Please note that all values here are machine-learned estimates of the indicated method's results, not actual calculations or measurements. Some random noise has been added.

Using ML-r2SCAN, we find that the work of adhesion (energy per area to part the interface into relaxed surfaces, leaving the impurity where the energy is lower) for the Ga(010)/WSi-ended W5Si3-type W5Si3(110) stack with C at an areal density of 9.0 nm^-2 between the layers (remark: not checked against measurements) is 0.9 J/m².
The impurity-modified work of separation obtained with ML-r2SCAN+rVV10 for the CuAu(101)/Zr-ended aluminium diboride-type ZrB2(0001) boundary decorated with a sheet density of 9.0e14 N atoms per cm² (remark: this method has passed no lab check, and failed one on pairs that react) is 2.0 J/m².
ML-r2SCAN+rVV10 relaxed separation energy per unit area for a layer of Al(111) on a substrate of rhombohedral trifluoride-type AlF3(01-12) with S at a coverage of 0.65 ML sandwiched between them (remark: this method failed a lab check: a work of adhesion's change between two substrates): 0.6 J/m2.
Next is the Ag(001)/SnO2(110) (rutile structure) junction incorporating 14.0 atoms of H per square nanometre (remark: this method failed a lab check: a work of adhesion's change between two substrates), where ML-r2SCAN+rVV10 puts the relaxed separation work (lower of the values for leaving the impurity on the film or on the substrate) at 0.24 J/m2.
ML-r2SCAN+rVV10 puts the relaxed separation work (lower of the values for leaving the impurity on the film or on the substrate) for SiO2(001) (α-cristobalite structure) covered first with 6.3 O atoms per square nanometre and then with TiN(001) (remark: this method failed a lab check: a work of adhesion's change between two substrates) at about 2.09 J/m2.
Next is the interface between Ru(0001) and GeO2(0001) (quartz structure) containing a sheet density of 1.2e15 B atoms per cm² (remark: not checked against measurements), where ML-r2SCAN puts the relaxed film-substrate work of separation at 0.20 J/m².
For a system consisting of an overlayer of Sn(100) on B-ended aluminium diboride-type ScB2(11-21) with 10.5 atoms of Ti per square nanometre at the buried interface (remark: this method has passed no lab check, and failed one on pairs that react), the ML-r2SCAN+rVV10 work of separation is about 3.3 J/m2.
For Mg(0001) bonded to Ti-ended Ti2GaC(0001) (211 MAX structure) with F at a dose of 1.2e15 cm^-2 in between (remark: this method has passed no lab check, and failed one on pairs that react), the relaxed film-substrate work of separation expected from ML-r2SCAN+rVV10 is about 0.5 J/m2.
ML-r2SCAN+rVV10 relaxed work of separation for Sb(0001) on Re-ended rhenium diboride-type ReB2(0001) with 9.5e14 N atoms per square centimetre between them (remark: this method has passed no lab check, and failed one on pairs that react): about 0.3 J/m2.
In this work, the interfacial work of separation (both surfaces relaxed, impurity retained by the one that binds it more strongly) for Ta(110) on Sr-ended SrHfO3(101) (orthorhombic perovskite structure) with Si at 6.0 atoms per nm² between them (remark: this method failed a lab check: a work of adhesion's change between two substrates) at the ML-r2SCAN+rVV10 level is about 1.5 J/m2.
Turning to Co(0001) in contact with Sn-ended orthorhombic perovskite-type SrSnO3(010) across an interface containing C impurities at 9.2e14 cm⁻² (remark: this method failed a lab check: a work of adhesion's change between two substrates), the ML-r2SCAN+rVV10 relaxed work of separation (cost per unit area of detaching the film, with the impurity on the more favourable face) amounts to about 1.7 J/m².
As for Mo(110) on VB(101) (CrB structure) with S impurities at 8.1e14 cm⁻² between them (remark: not checked against measurements), the impurity-modified work of separation with ML-r2SCAN comes out at 1.2 J/m2.
We consider an interface holding O at a coverage of 1/4 ML between NiAl(110) and NiSi2(110) (fluorite structure) (remark: not checked against measurements), for which the ML-r2SCAN work of separation (relaxed separated slabs minus the joined interface, per unit area, with the impurity on its preferred side) is about 1.52 J/m².
The work of separation (relaxed separated slabs minus the joined interface, per unit area, with the impurity on its preferred side) for HfO2(001) (tetragonal zirconia structure) covered first with P at an areal density of 5.2 nm^-2 and then with Ta(110) (remark: not checked against measurements), according to ML-r2SCAN, is about 0.74 J/m2.
